Machine-learning estimates, not calculations

ML-predicted r²SCAN+rVV10 predicts that F-43m InSb(111)A with an I4/mmm MoSi2(110) overlayer (remark: this method failed a lab check: work of separation) has a work of separation of 1.6 J/m². ML-predicted r²SCAN+rVV10 gives C2/c ZrMo2O8(001) on F-43m YNiSb(110) a work of separation of 1.6 J/m². ML-predicted r²SCAN+rVV10 predicts that P42/mnm IrO2(100) on Pm-3m RbCaF3(110) (remark: this method failed a lab check: work of separation) has a work of separation of 1.5 J/m². ML-predicted r²SCAN+rVV10 gives Pnma MgB4(101) with a P41212 TeO2(101) overlayer a work of separation of 2.1 J/m². ML-predicted r²SCAN+rVV10 gives P6/mmm TiB2(10-11) with a P42/mnm IrO2(100) overlayer a work of separation of 3.6 J/m². ML-predicted r²SCAN+rVV10 predicts that P42/mnm GeO2(110) on R-3m CuCrO2(1-102) has a work of separation of 2.2 J/m². ML-predicted r²SCAN+rVV10 predicts that P-62m Pd2Si(11-21) with a P63/mmc Hf(0001) overlayer has a work of separation of 4 J/m². ML-predicted r²SCAN+rVV10 gives P-4m2 InGaSb2(100) [zincblende (110)] with a Cmcm YBO3(100) overlayer a work of separation of 0.9 J/m².